Machine-learning estimates, not calculations

RbN3 (001) (I4/mcm) deposited on AlInP2 (001) (P-4m2) [zincblende (100)] / ML-predicted r2SCAN+rVV10 / separation work 0.46 J/m2
Cmcm Nb2B3(010) on P-3m1 Ni2In3(10-10) / ML-predicted r2SCAN+rVV10 / separation work 3.56 J/m2
ZrGe2 (001) (Cmcm) deposited on MoP (10-11) (P-6m2) / ML-predicted r2SCAN+rVV10 / separation work 2.91 J/m2
Immm Ti3B4(001) on Cmcm CrB(111) / ML-predicted r2SCAN+rVV10 / separation work 4.16 J/m2
AlInP2 (112) (P-4m2) [zincblende (110)] deposited on LaScO3 (100) (Pnma) / ML-predicted r2SCAN+rVV10 / separation work 1.64 J/m2
Pnma NdRhO3(100) on Pnma SrTa2O6(100) / ML-predicted r2SCAN+rVV10 / separation work 2.65 J/m2
Mn2Au (001) (I4/mmm) deposited on Ag2BaSnS4 (001) (I222) / ML-predicted r2SCAN+rVV10 (remark: this method failed a lab check: work of separation) / separation work 1.87 J/m2
Pm-3m ScF3(110) on Fm-3m Cs2ZrCl6(110) / ML-predicted r2SCAN+rVV10 / separation work 0.31 J/m2
Ti5Si3 (10-11) (P63/mcm) deposited on Ag2BaSnS4 (100) (I222) / ML-predicted r2SCAN+rVV10 (remark: this method failed a lab check: work of separation) / separation work 2.42 J/m2
Fe4N (111) (Pm-3m) deposited on ZnSnF6 (11-20) (R-3) / ML-predicted r2SCAN+rVV10 (remark: this method failed a lab check: work of separation) / separation work 1.46 J/m2
Im-3m Fe(100) on Pm-3m NbRh3(100) / ML-predicted r2SCAN+rVV10 / separation work 4.7 J/m2
Pm-3m YbPd(111) on P-3m1 Ba5Ta4O15(0001) / ML-predicted r2SCAN+rVV10 (remark: this method failed a lab check: work of separation) / separation work 1.25 J/m2
K2HgO2 (001) (I4/mmm) deposited on YCrO3 (001) (Pnma) / ML-predicted r2SCAN+rVV10 / separation work 0.48 J/m2
Bi2Se3O10 (100) (C2/c) deposited on GeTe (111) (Fm-3m) / ML-predicted r2SCAN+rVV10 / separation work 0.39 J/m2
Cu3Al (021) (Pmmn) deposited on YSi2 (10-10) (P6/mmm) / ML-predicted r2SCAN+rVV10 / separation work 2.35 J/m2
Fm-3m AcH2(110) on Pbcn W2C(010) / ML-predicted r2SCAN+rVV10 / separation work 2.16 J/m2
Cr(110) on Ni2B(101) (CuAl2 structure) / ML-predicted r2SCAN+rVV10 (remark: this method has passed no lab check, and failed one on pairs that react) / ideal work of separation (W_sep) 4.58 J/m2
WC (10-10) (P-6m2) deposited on ZrO2 (100) (P42/nmc) / ML-predicted r2SCAN+rVV10 (remark: this method failed a lab check: work of separation) / separation work 1.35 J/m2
Hf2Ge (101) (I4/mcm) deposited on Ti (0001) (P63/mmc) / ML-predicted r2SCAN+rVV10 / separation work 3.78 J/m2
TmMg (110) (Pm-3m) deposited on Th3Sb4 (110) (I-43d) / ML-predicted r2SCAN+rVV10 (remark: this method failed a lab check: work of separation) / separation work 1.76 J/m2
WC (10-10) (P-6m2) deposited on TiSi2 (010) (Cmcm) / ML-predicted r2SCAN+rVV10 / separation work 4.06 J/m2
LaMg3 (111) (Fm-3m) deposited on NaRhO2 (10-14) (R-3m) / ML-predicted r2SCAN+rVV10 (remark: this method failed a lab check: work of separation) / separation work 2.42 J/m2
SrRuO3 (010) (Pnma) deposited on NbAs (001) (I41md) / ML-predicted r2SCAN+rVV10 / separation work 4.58 J/m2
Ge (111) (Fd-3m) deposited on FeSe2 (001) (Pnnm) / ML-predicted r2SCAN+rVV10 / separation work 1.36 J/m2